BaGaGeRh (P4/nmm) by ML-DFT-r2SCAN -> resistivity times mean free path 20.8 ×10⁻¹⁶ Ω m²
BiMg3Zn (P21/m) by ML-DFT-r2SCAN -> resistivity times mean free path 22.7 ×10⁻¹⁶ Ω m²
CuGe4In3La2 (P-4m2) by ML-DFT-r2SCAN -> resistivity times mean free path 20.7 ×10⁻¹⁶ Ω m²
HfNi4Al3 (R-3m) by ML-DFT-r2SCAN -> resistivity times mean free path 11.0 ×10⁻¹⁶ Ω m²
Ti2Pd8Te (Immm) by ML-DFT-r2SCAN -> resistivity times mean free path 23.7 ×10⁻¹⁶ Ω m²
Hf8OV4 (P-4m2) by ML-DFT-r2SCAN -> resistivity times mean free path 31.3 ×10⁻¹⁶ Ω m²
TmPd2Ge (Pnma) by ML-DFT-r2SCAN -> resistivity times mean free path 31.0 ×10⁻¹⁶ Ω m²
Al3Au2In12LaPd6 (P2/m) by ML-DFT-r2SCAN -> resistivity times mean free path 18.2 ×10⁻¹⁶ Ω m²